Compound; Theory; Remark; Density [g/cm³]
amorphous Zr55Hf23Ba22 oxynitride with 18% N; ML-r2SCAN+rVV10; a learned potential made the glass; 6.25
amorphous Co28Fe28B37Ta7; ML-r²SCAN; a learned potential made the glass; 8.57
amorphous W48Ni25Ta27; ML-r²SCAN; a learned potential made the glass; 16.19
glassy Se-Ga-Ge (19 at.% Ga and 18 at.% Ge, balance Se); ML-r2SCAN+rVV10; a learned potential made the glass; 4.49
glassy Si-S-Te-As (34 at.% S, 12 at.% Te and 7 at.% As, balance Si); ML-r2SCAN+rVV10; a learned potential made the glass; 2.75
amorphous C76Ni24 oxynitride with 15% N; ML-r2SCAN+rVV10; a learned potential made the glass; 3.44
melt-quenched amorphous Mn-Ni-Hf (30 at.% Ni and 5 at.% Hf, balance Mn); ML-r²SCAN; a learned potential made the glass; 7.50
amorphous In59Zn26Al15 oxide; ML-r2SCAN+rVV10; a learned potential made the glass; 6.10
glassy Sb-Te-Zn (20 at.% Te and 14 at.% Zn, balance Sb); ML-r2SCAN+rVV10; a learned potential made the glass; 6.05
amorphous La20S76Te4; ML-r2SCAN+rVV10; a learned potential made the glass; 3.83
glassy tin aluminum oxide (Al/(Sn+Al) = 0.44); ML-r2SCAN+rVV10; a learned potential made the glass; 5.43
amorphous Si55Hf39Zr6 oxide; ML-r2SCAN+rVV10; a learned potential made the glass; 4.94
glassy Te-Sb-Se-Ge (20 at.% Sb, 9 at.% Se and 5 at.% Ge, balance Te); ML-r2SCAN+rVV10; a learned potential made the glass; 5.69
glassy Ta-Te-Al-S (33 at.% Te, 24 at.% Al and 9 at.% S, balance Ta); ML-r2SCAN+rVV10; a learned potential made the glass; 7.96
melt-quenched amorphous Fe-Zr-Zn (16 at.% Zr and 11 at.% Zn, balance Fe); ML-r²SCAN; a learned potential made the glass; 7.49
amorphous Ge46Ga12As9Se33; ML-r2SCAN+rVV10; a learned potential made the glass; 4.98